Estimates for ideal, clean interfaces

Formula & Functional & Remark & Result \\
\hline
P-3m1 Ta₂C(10-10) deposited on Pnma BaCu₂Se₂(001) & estimated r2SCAN+rVV10 & this method failed a lab check: work of separation & ideal work of separation (W_sep) 3.54 J m⁻² \\
Immm Ti₃B₄(001) deposited on Fm-3m SnTe(100) & estimated r2SCAN+rVV10 & this method failed a lab check: work of separation & ideal work of separation (W_sep) 2.13 J m⁻² \\
P-6m2 MoC(10-10) deposited on F-43m TmNiSb(110) & estimated r2SCAN+rVV10 & this method failed a lab check: work of separation & ideal work of separation (W_sep) 3.02 J m⁻² \\
P63/mmc BaAgP(0001) on P63/mmc Na3Sb(0001) & estimated r2SCAN+rVV10 & - & ideal work of separation (W_sep) 1 J m⁻² \\
Fd-3m LaMg2(110) on Fm-3m HfO2(111) & estimated r2SCAN+rVV10 & this method failed a lab check: work of separation & ideal work of separation (W_sep) 1.34 J m⁻² \\
P4₂/mnm MoO₂(001) deposited on Cmcm TiSi₂(001) & estimated r2SCAN+rVV10 & - & ideal work of separation (W_sep) 2.14 J m⁻² \\
Imma BaAg₂(011) deposited on P-62m CaP(10-10) & estimated r2SCAN+rVV10 & this method failed a lab check: work of separation & ideal work of separation (W_sep) 1.05 J m⁻² \\
Sb(0001) on top of Ni₂B(101) & estimated r2SCAN+rVV10 & this method has passed no lab check, and failed one on pairs that react & separation work 1.93 J m⁻² \\
Fm-3m Al(100) on I4/mcm Ba3TiS5(001) & estimated r2SCAN+rVV10 & this method failed a lab check: work of separation & ideal work of separation (W_sep) 0.8 J m⁻² \\
P-6m2 ZrTe(10-10) deposited on P-43m Cu₃VSe₄(110) & estimated r2SCAN+rVV10 & this method failed a lab check: work of separation & ideal work of separation (W_sep) 0.56 J m⁻² \\
Pnma CaZrO3(001) on F-43m SiC(110) & estimated r2SCAN+rVV10 & - & ideal work of separation (W_sep) 2.2 J m⁻² \\
Fd-3m LaMg2(110) on Im-3m Na(100) & estimated r2SCAN+rVV10 & - & ideal work of separation (W_sep) 0.86 J m⁻² \\
P6₃/mmc Tm(0001) deposited on R-3m KErS₂(10-11) & estimated r2SCAN+rVV10 & this method failed a lab check: work of separation & ideal work of separation (W_sep) 1.48 J m⁻² \\
P-62m CaAgP(10-10) deposited on P6₃mc InN(0001)A & estimated r2SCAN+rVV10 & - & ideal work of separation (W_sep) 1.97 J m⁻² \\
Pca2₁ HfO₂(100) deposited on Fm-3m Rb₂PtCl₆(100) & estimated r2SCAN+rVV10 & - & ideal work of separation (W_sep) 0.3 J m⁻² \\
Pm-3m FeNi₃(100) deposited on P6/mmm YCo₅(0001) & estimated r2SCAN+rVV10 & - & ideal work of separation (W_sep) 4.3 J m⁻² \\